{"compound": "orthorhombic IrCu5", "space_group": "Cmmm", "method": "ML-r2SCAN", "Fermi-level density of states [per eV per atom]": 0.493}